Learned estimates of DFT results for known or invented materials.

With ML-r2SCAN+rVV10, we obtain for K2(OH)Br (space group P63/mcm) a shear elastic modulus of 10 GPa.